Rough figures, taken from calculations and perturbed at random.

Turning to the nitrogen–niobium complex ($\mathrm{N_{O}}$–$\mathrm{Nb_{Hf}}$) in monoclinic hafnia, the approximate DFT-r2SCAN association energy for ($\mathrm{N_{O}}$-$\mathrm{Nb_{Hf}}$)[-1] from $\mathrm{N_{O}}$[-1] + $\mathrm{Nb_{Hf}}$[0] (energy released on pairing) amounts to 0.18 eV.
Evaluating the ΔG$_{seg}$ (bulk → GB) for iridium containing dissolved tantalum at 650 kelvin with approximate DFT-r2SCAN gives about -0.3 eV.
[approximate r2SCAN+rVV10] The W$_{sep}$ for MAX-phase V$_2$GaC (0001)/rock-salt NaH (100) (remark: this method failed a lab check: work of separation) is 0.7 J m-2.
The table lists the approximate PBE0 ε(-3/-4) − E$_v$ for the aluminum–tantalum complex ($\mathrm{Al_{Hf}}$–$\mathrm{Ta_{Hf}}$) in o-hafnia (Pca2$_1$) (remark: some electrons of Al_Hf–Ta_Hf(-3) may be the host's own; some electrons of Al_Hf–Ta_Hf(-4) may be the host's own; Al_Hf–Ta_Hf(-4) may not be converged) as about 5.84 eV.
Density functional theory with approximate DFT-r2SCAN puts the monovacancy formation energy for copper-vacancy-assisted migration of copper-site zinc in fcc copper at about 0.6 eV.
For the ΔE$_{seg}$ per defect of a Σ3 twist (110) grain boundary in Cu, second form, with S in hole 3 and its tight atom taken out, approximate r2SCAN (VASP, on a learned potential's structure, grain ang: 13, mesh ang: 42, relaxed ang: 8) yields -1.1 eV.
Method: approximate DFT-r2SCAN; property: E$_m$ (3D); structure: silicon-vacancy-assisted migration of silicon-site bismuth in diamond-cubic silicon (1- charge state, unpaired electrons: 2) (remark: If the spin changes on the way, to 0 unpaired electrons, the barrier in r2SCAN could be as low as 1.65 eV; If the spin changes on the way, to 0 unpaired electrons, the barrier in HSE06 could be as low as 1.52 eV); value: 1.52 eV.
